Learned estimates of DFT results for possibly hypothetical materials (not first-principles results):

ML-r²SCAN run on MnMgF₆ in #13 finished: bulk modulus = 51 GPa